However they are worded, all statements below give machine-learned estimates of the named method's results, not calculations or measurements. Some random noise has been added.

Turning to Al(111) in contact with B-terminated TaB2(0001) across an interface containing Mg at 3/4 monolayer coverage (remark: not checked against measurements), the estimated DFT (r2SCAN) separation energy per unit area (after relaxation, impurity kept on the side that minimizes the energy) amounts to 1.6 J/m2.
For a system consisting of a film of RuAl(110) on Sr-terminated SrHfO3(101) with Si at a dose of 6.0e14 cm^-2 at the interface (remark: this method failed a lab check: a work of adhesion's change between two substrates), the estimated r2SCAN+rVV10 relaxed separation work is 1.94 J/m2.
Estimated DFT (r2SCAN) predicts the work of adhesion (energy per area to part the interface into relaxed surfaces, leaving the impurity where the energy is lower) for Hf(0001)/Hf-terminated HfB2(0001) with a sheet density of 3.4e14 O atoms per cm² between film and substrate (remark: not checked against measurements) to be about 3.4 J/m2.
If you need the work of separation after relaxation for Rh(001)/CaTiO3(100) with H at 12.3 atoms per nm² between film and substrate (remark: this method failed a lab check: a work of adhesion's change between two substrates), estimated r2SCAN+rVV10 gives 0.61 J/m2.
As for the In(101)/VB(111) interface with Si impurities at 9.2e14 cm⁻² (remark: this method has passed no lab check, and failed one on pairs that react), the interfacial work of separation (both surfaces relaxed, impurity retained by the one that binds it more strongly) with estimated r2SCAN+rVV10 comes out at about 1.2 J/m2.
The predicted relaxed work of separation (impurity left on the energetically preferred surface) for the Rh(111)/Hf-terminated SrHfO3(101) interface after the addition of S at an areal density of 9.8 nm^-2 (remark: not checked against measurements), using estimated DFT (r2SCAN), is 0.3 J/m2.
The value we adopt for the estimated r2SCAN+rVV10 work of adhesion (energy per area to part the interface into relaxed surfaces, leaving the impurity where the energy is lower) of baddeleyite-structured ZrO2(-111) coated with Cu(111), with B at 7.9 atoms per nm² at the boundary (remark: this method failed a lab check: a work of adhesion's change between two substrates) is 1.3 J/m2.
Evaluating the work of separation (relaxed, with the impurity staying on whichever surface gives the lower energy) for the Sn(100)/Li2O(111) junction incorporating 6.0e14 O atoms per square centimetre (remark: not checked against measurements) with estimated DFT (r2SCAN) gives about 0.40 J/m2.
The table lists the estimated r2SCAN+rVV10 relaxed film-substrate work of separation for the Al(001)/β-gallia-structured Ga2O3(010) stack with F at 4.4 atoms per nm² between the layers (remark: this method failed a lab check: a work of adhesion's change between two substrates) as 2.4 J/m2.
The estimated r2SCAN+rVV10 value of the impurity-modified work of separation for Pb(111) on Ti-terminated Ti5Si3(10-11) with 4.9e14 F atoms per square centimetre where the two meet (remark: this method has passed no lab check, and failed one on pairs that react) is 0.97 J/m2.
This section concerns CoAl(110) on tungsten carbide-structured TaN(10-10) with Si at a dose of 4.0e14 cm^-2 trapped beneath the film (remark: this method has passed no lab check, and failed one on pairs that react), whose separation energy per unit area (after relaxation, impurity kept on the side that minimizes the energy) in estimated r2SCAN+rVV10 is 1.2 J/m2.
Estimated r2SCAN+rVV10 work of separation (relaxed separated slabs minus the joined interface, per unit area, with the impurity on its preferred side) for the Al(001)-on-TaSi2(11-21) interface carrying Si at a coverage of 1/2 ML (remark: this method has passed no lab check, and failed one on pairs that react): 1.8 J/m2.
The estimated r2SCAN+rVV10 value of the work of adhesion (energy per area to part the interface into relaxed surfaces, leaving the impurity where the energy is lower) for the Pt3Sn(111)/InTaO4(010) stack with H at 0.80 monolayer coverage between the layers (remark: this method failed a lab check: a work of adhesion's change between two substrates) is about 1.1 J/m2.
